Estimated by a model fitted to DFT

Task: estimate the ML-HSE06 result for F substituting for N directly beside the As-on-N substitution in wurtzite GaN (remark: shallow levels aren't counted).
Answer: transition level above valence band (+2/0) 2.37 eV

Q: What does ML-predicted HSE06 give for a S_O substitution next to an extra, interstitial nitrogen atom in zircon-type HfSiO4 (remark: shallow levels aren't counted)?
A: The energy of the -1/-2 transition above the valence band top is 5 eV.